Learned estimates of DFT results for materials that may not exist (not calculations).

ML-r2SCAN and r2SCAN+rVV10 run on Si2GeP3Cl3 (Pmn2_1) finished: static dielectric constant ε0 = 5.94
ML-r2SCAN run on RbBaTiNbO6 (Cmc2_1) finished: static dielectric constant ε0 = 63.3